Predictions of a model fitted to DFT for materials that may not exist.

compound, space group, system, theory, remark, result
Li3Nb6Tl4Ag2Te20, P-3m1, -, ML-r²SCAN+rVV10, -, enthalpy of formation -0.48 eV/atom
Sr5ZnIn2Ga6Ag15, R-3, -, ML-r²SCAN, -, bulk modulus 61 GPa
AgNiBF6, P-31c, at 300 K, ML-r²SCAN+U, -, κL (isotopically pure) 1.39 W/mK
Pb(001) on BaWO4(001) (scheelite structure), -, -, ML-r²SCAN+rVV10 with HSE06 band edges, -, barrier height ΦBn 2.06 eV
Sr3ZnNiO6, R-3c, -, ML-r²SCAN, -, hole effective mass 3.02 mₑ
Cd(IO3)2, P212121, -, ML-r²SCAN, without LO-TO splitting, highest Γ-point phonon frequency 823 1/cm
A15 tungsten, -, dilute C solute, ML-r²SCAN, -, solution energy referenced to the solute's elemental chemical potential 2.06 eV
amorphous Ta68Te19Si13 oxide, -, -, ML-r²SCAN with HSE06's shift, a learned potential made the glass; this method failed a lab check, estimated Tauc band gap 4.43 eV
K2Zn(H2P2O7)2·2H2O, P-1, "Ba on K's site, in the growth that favours it most", ML-r²SCAN with HSE06 band edges, further charges may be stable, energy of defect formation with the Fermi level at the gap centre 1.07 eV
CsRbPdTeO5, P21/m, "(10-1) surface, from the bulk band edges", ML-r²SCAN, -, VBM depth below vacuum 4.00 eV
Ti(SeO3)2, P21/c, interstitial Cu, ML-HSE, further charges may be stable, (0/-) defect level above the top of the valence band 3.49 eV
Nd-Mn-In compound NdMnIn, P-62m, (11-21) surface, ML-RPBE, -, carbon adsorption energy calculated with the RPBE functional 2.11 eV